compound  symmetry  system  theory  remark  result
monoclinic Ag6CuF8  #12  -  ML-r²SCAN  -  low-frequency dielectric constant 10.1
amorphous 96SiO2-4TiO2 (mol%)  -  -  ML-r²SCAN  a learned potential made the glass  formation energy -2.92 eV atom⁻¹
monoclinic Lu6Th2V5Re3B32  #6  -  ML-r²SCAN  -  ΔEf -0.74 eV atom⁻¹
orthorhombic V4Ni2Pt3  #65  neutral vacancy on the Ni sublattice, under nickel-rich conditions  ML-r²SCAN  -  formation energy E_f 2.10 eV
hexagonal Ba7Y2SeO9  #176  -  ML-r2SCAN+rVV10  -  hole effective mass 1.88 m_0
orthorhombic MgTi15SiB4O40  #59  -  ML-r2SCAN+U  -  CBM effective mass 5.0 m_0
PdSn on 4H-SiC(0001)  -  -  ML-r²SCAN  -  areal energy density of the interface 1.68 J/m²
tetragonal VMnNiIr  #139  -  ML-PBEsol  -  incompressibility 265 GPa
bismuth(0001) contact to monolayer zirconium nitride chloride  -  -  ML-r2SCAN+rVV10  -  work of separation without relaxation 0.21 J/m²
(010) orthorhombic Sr2Pt2Al surface  #72  -  ML-r²SCAN  -  work function Φ 2.34 eV
cubic ZnCo3Te4  #215  Co–Zn antisite pair, charge: 0  ML-r²SCAN  -  antisite pair formation energy (nearby sites) 0.17 eV
monoclinic KNa4SnSb3  #14  -  ML-r2SCAN+rVV10  -  modulus of rigidity (G) 11.6 GPa
monoclinic niobium diarsenide (20-1) contact on trigonal magnesium iodide (0001)  -  -  ML-r2SCAN+rVV10 with HSE06 band edges  this method failed a lab check  barrier height ΦBn 2.30 eV
amorphous 88.7Ga2O3-11.3MgO (mol%)  -  -  ML-r²SCAN  a learned potential made the glass  formation energy -2.26 eV atom⁻¹
orthorhombic Ge3S2Se  #64  -  ML-HSE06  -  estimated band gap 1.30 eV
(001) tetragonal Ti4VCu3 surface  #140  -  ML-BEEF-vdW, on RPBE's structures  -  BEEF-vdW sulfur adsorption energy E_ads -3.56 eV
tetragonal Sn (elemental tin)  #141  dilute Y dopant  ML-r²SCAN  -  enthalpy of solution from the pure element -1.18 eV
Nb(110) on TaN(110) (rock salt structure)  -  -  ML-r2SCAN+rVV10  this method failed a lab check  W_sep 4.41 J/m²
monoclinic CaSiN2 (calcium silicon nitride)  #14  Sm substitutional on Ca  ML-HSE06  further charges may be stable; 4f levels left out  charge-state transition level (1-/0) referenced to the VBM 4.12 eV
monoclinic K2LaBiS4  #10  -  ML-r2SCAN+rVV10  -  CBM effective mass 0.47 m_0
monoclinic Cu5Mn4Ga5CrTe15  #8  -  ML-r²SCAN  -  estimated band gap 0.00 eV
triclinic Li4WO5  #2  In substitutional on Li, Δμ at the growth limit of lowest defect ΔHf  ML-r2SCAN with HSE06 band edges  further charges may be stable  E_form (EF at midgap) -0.90 eV
RhSn2 on CdSe(0001)  -  -  ML-r2SCAN with HSE06 band edges  this method failed a lab check  barrier height ΦBn -0.08 eV
cubic Cs2KInF6  #225  -  ML-r2SCAN, quasi-harmonic to first order  -  average linear CTE at 300 K (r2SCAN) 24.7 10⁻⁶/K
amorphous 63.9B2O3-31.1SiO2-4.9SrO (mol%)  -  -  ML-r2SCAN+rVV10  a learned potential made the glass  formation energy -2.66 eV atom⁻¹
amorphous Hf63Ba20La17 oxide  -  -  ML-r²SCAN  a learned potential made the glass  low-frequency dielectric constant 18.0
orthorhombic CuNbMoS4  #74  -  ML-r²SCAN  -  ΔEf -0.91 eV atom⁻¹
orthorhombic Pd48Zn6As  #25  -  ML-r²SCAN  -  electron-phonon resistivity at 300 K 28.8 micro-ohm cm
a-TiO1.77N0.15  -  -  ML-r2SCAN+rVV10  a learned potential made the glass  formation energy -3.13 eV atom⁻¹
magnesium selenide/zinc telluride heterojunction, (001) orientation, at the in-plane lattice constant of InP  -  -  ML-HSE06 + SOC  this method failed a lab check  CBM of ZnTe relative to MgSe 0.42 eV
Ni3(AsO4)2  P21/c  Ni migration by the vacancy mechanism, charge: 2, path: the easiest  ML-r2SCAN+U on a learned potential's paths  -  activation energy for migration 1.45 eV
orthorhombic Rb3Pr3Zn3Si4Se11  #63  vacancy on the Zn sublattice  ML-r2SCAN+rVV10 with HSE06 band edges  further charges may be stable; 4f levels left out  charge-state transition level (0/1+) referenced to the VBM 0.12 eV